| Compound | Symmetry | Case | Theory | Remark | Result |
|---|---|---|---|---|---|
| Sb₄Se₃S₃ | Pmc2₁ | substitutional Cl on the S site (ClS), in the growth limit that most favours this defect | ML-r2SCAN+rVV10 with HSE06 band edges | further charges may be stable | energy of defect formation with the Fermi level at the gap centre 0.00 eV |
| Ag2CdGeTe2S2 | C2 | - | ML-r2SCAN+rVV10 | - | average electron effective mass 0.119 m₀ |
| ThSrAs₂ | R-3m | (0001) face | ML-r2SCAN+rVV10 | - | surface energy per unit area 1.20 J/m2 |
| Al0.125Ga0.875As0.375Sb0.625/Zn0.8125Mg0.1875Se0.8125Te0.1875 on GaSb(110) | - | - | ML-HSE06 with spin–orbit coupling | this method failed a lab check | conduction band discontinuity ΔEc (positive if higher in Zn₀.₈₁₂₅Mg₀.₁₈₇₅Se₀.₈₁₂₅Te₀.₁₈₇₅) 0.05 eV |
| TiCu₂Se₃ | C2/m | substitutional C on the Se site (CSe) | ML-HSE06 | further charges may be stable | charge-state transition level (0/−) referenced to the VBM 0.09 eV |
| AlN | P6cc | Co on Al's site | ML-HSE06 | further charges may be stable | charge-state transition level (0/−) referenced to the VBM 2.09 eV |
| Fe2TiAl | Fm-3m | (110) surface | ML-RPBE | - | H adsorption energy (RPBE) -0.80 eV |
| AlNaOS | Pmc2₁ | (010) face | ML-r2SCAN | - | VBM depth below vacuum 5.26 eV |
| MoPt2Si3 | Pmc21 | - | ML-r2SCAN | - | bulk modulus 207 GPa |
| amorphous Hf75Ta14Ge11 | - | - | ML-r2SCAN | a learned potential made the glass | formation energy -0.03 eV/atom |
| Ba₂PdAs₂O₈ | C2/m | for T = 300 K | ML-r2SCAN | - | isotopically pure lattice thermal conductivity 2.88 W/m-K |
| NbZrB₄ | P6/mmm | (10-12) face | ML-r2SCAN+rVV10 | - | surface energy per unit area 2.81 J/m2 |
| ZnCa₂Ba₃Br₂O₅ | C2/m | - | ML-r2SCAN | - | mh* 4.7 m₀ |
| Ni(001) on Li2O(110) (antifluorite structure) | - | - | ML-r2SCAN+rVV10 | this method failed a lab check | ideal work of separation 1.53 J/m2 |
| glassy Ge–Sb–Se–S (8 at.% Ge, 36 at.% Sb, 49 at.% Se and 7 at.% S) | - | - | an ML model of a learned potential | - | density 4.90 g/cm3 |
| Na₂FrPS₄ | I-42m | - | ML-r2SCAN+rVV10 | - | predicted electronic band gap 3.00 eV |
| Mg₃GeO | Pm-3m | substitutional Ca on the Mg site (CaMg) | ML-HSE06 | further charges may be stable | charge-state transition level (+/0) referenced to the VBM 0.01 eV |
| WV₈Sn₂MnO₂₈ | P-1 | - | ML-r2SCANh | - | formation energy per atom -2.38 eV/atom |
| Al₄SrO₇ | C2/c | (100) face | ML-r2SCAN | - | VBM depth below vacuum 5.29 eV |
| P3121 BeF2(10-11) on P4/nmm NaMgAs(001) | - | - | ML-r2SCAN+rVV10 with HSE06 band edges | - | valence band discontinuity ΔEv (positive if higher in BeF₂) -7.25 eV |
| amorphous Ta43Si34Dy23 oxide | - | - | ML-r2SCAN with HSE06's shift | a learned potential made the glass; this method failed a lab check | predicted Tauc gap energy ET 5.07 eV |
| hexagonal NbN (10-10)/HfS₂ (0001) interface | - | - | ML-r2SCAN+rVV10 with HSE06 band edges | this method failed a lab check | electron barrier height 0.76 eV |
| glassy Si-Ta-O-N (cation ratio Si:Ta = 88:12, N/(N+O) = 0.09) | - | - | an ML model of a learned potential | - | density 2.91 g/cm3 |
| AlTi₆C₃ | P2₁/m | - | ML-r2SCAN | - | shear modulus G 84 GPa |
| Co₁₆Zr₂La₃Sr₃ | Pmmm | - | ML-r2SCAN | - | plasma frequency ωp 2.02 eV |
| BiSbS₃ | P2₁/m | - | ML-r2SCAN+rVV10 | - | formation energy per atom -0.33 eV/atom |
| amorphous Y81Si19 oxide | - | - | ML-r2SCAN | a learned potential made the glass | formation energy -3.47 eV/atom |
| glassy Si-P-Li-O-N (cation ratio Si:P:Li = 39:35:26, N/(N+O) = 0.5) | - | - | ML-r2SCAN+rVV10 | a learned potential made the glass | E 125 GPa |
| ZnBa₂SbN | P2₁/m | for T = 300 K | ML-r2SCAN+rVV10 | - | isotopically pure lattice thermal conductivity 2.33 W/m-K |
| crystalline CrZrN2 on amorphous HfO2 | - | - | ML-r2SCAN | a learned potential made the glass | rigid work of separation 2.31 J/m2 |
| Mg7Zn5 | C2/m | - | ML-r2SCAN | - | shear modulus G 23.4 GPa |
| β-(AlₓIn₁₋ₓ)₂O₃ (x = 0.75)/β-(AlₓGa₁₋ₓ)₂O₃ (x = 0.25) heterojunction grown on β-Ga₂O₃(−201) | - | - | an ML model of a dielectric-dependent hybrid with spin–orbit coupling | this method failed a lab check | conduction band discontinuity ΔEc (positive if higher in β-Al₀.₅Ga₁.₅O₃) -0.66 eV |